ML-estimated fundamental band gap (CsCN (cesium cyanide) (Pmmn, #59)): 4.9 electron volts